Surrogate-model predictions for possibly hypothetical materials (not calculations)

formula  space group  functional  sum of infrared (IR) band intensities [km/mol]
cubic EuZr2MnCl6F6  I-43m  ML-DFT (r2SCAN)  5492
orthorhombic WScO3  Fdd2  ML-r2SCAN+U and HSE06  4897
monoclinic Sr2Pd(PO4)2  C2/c  ML-DFT (r2SCAN)  8140
tetragonal Sr3In2O5F2  I4/mmm  ML-DFT (r2SCAN)  6291